Approximate values: calculated results with some random noise added.

The short answer is that the approximate HSE06+SOC conduction-band offset (GaAs$_{0.125}$P$_{0.875}$ minus AlP$_{0.9375}$Sb$_{0.0625}$) for AlP0.9375Sb0.0625/GaAs0.125P0.875 on GaAs0.125P0.875(001) is about 0.78 eV.
The approximate HSE06 hybrid DFT result for the binding energy E$_b$ (Fermi level at the host's own trapped hole's level, positive if bound) of an oxygen divacancy in monoclinic hafnium dioxide (P2$_1$/c) is about -1.08 eV.
The short answer is that the approximate r2SCAN+rVV10 with HSE06 band edges conduction-band offset (ZrO$_2$ minus BeS) for P4$_2$/nmc ZrO$_2$(001)/F$\bar{4}$3m BeS(110) is about -0.22 eV.
The entry for the hydrogen interstitial in cuprite (dicopper oxide) (remark: the host may rearrange around H_i(-1)) records the approximate r2SCAN meta-GGA (0/-1) level relative to the valence band maximum as 0.51 eV.
Here the electron barrier height for a film of a-SiO$_{0.44}$N$_{1.04}$ on GaN (remark: a learned potential made the glass; this method failed a lab check: barrier for electrons) is given by approximate r2SCAN with hybrid band edges as about 2.2 eV.
Based on approximate PBE0, the (+4/0) level relative to the valence band maximum for nitrogen substituting for oxygen in tetragonal rutile stannic oxide (remark: N_O(+4) may not be converged; the host may rearrange around N_O(+4)) is estimated at about 1.51 eV.
This section concerns chlorine substituting for oxygen next to carbon substituting for oxygen in corundum (aluminium oxide) (remark: C_O–Cl_O(+5) may not be converged; the host may rearrange around C_O–Cl_O(+5); C_O(+4) may not be converged), whose binding energy E$_b$ (C$_{\mathrm{O}}^{••••}$ + Cl$_{\mathrm{O}}^{•}$ ⇌ (C$_{\mathrm{O}}$–Cl$_{\mathrm{O}}$)$^{•••••}$, positive if bound) in approximate HSE06 hybrid DFT is about -0.98 eV.
If approximate HSE06 hybrid DFT is used for the Ge/Si$_{0.25}$Ge$_{0.75}$(001) heterojunction with an interfacial Ge or Si atom replaced by Zn (1.59×10¹⁴ cm⁻²) (remark: the alloy is an ordered stand-in), the resulting impurity segregation energy (interface minus bulk Si$_{0.25}$Ge$_{0.75}$) is -0.1 eV.
When Sn in place of Ge or Si at the interface of Si on Si0.75Ge0.25(001) (1.66×10¹⁴ per cm²) (remark: the alloy is an ordered stand-in) is treated with approximate r2SCAN meta-GGA, the partition energy ΔE (in Si − in Si$_{0.75}$Ge$_{0.25}$) is about 0.02 eV.
